Estimated by a model fitted to DFT

estimated HSE06 gives the N(i)-Fe(i) complex in monoclinic hafnium oxide (space group No. 14) (remark: shallow levels aren't counted) a trap depth Ec − Et (−/2−) of 2.04 eV.

ML-HSE06 gives Co on Si's site next to Te on Si's site in diamond cubic Si (space group Fd-3m) a binding energy Eb (> 0 is attractive) for EF at the VBM of 0.51 eV.

ML-estimated HSE06 gives the Be(i)-Ti(Si) complex in 4H-silicon carbide (remark: shallow levels aren't counted) a trap depth Ec − Et (2+/+) of 1.28 eV.

ML-estimated HSE06 gives the Li(Zr)-Ge(Hf) complex in ordered Hf0.5Zr0.5O2 (space group No. 7) (ordered arrangement of the alloy atoms) (remark: shallow levels aren't counted) a trap depth Ec − Et (3−/5−) of 0.89 eV.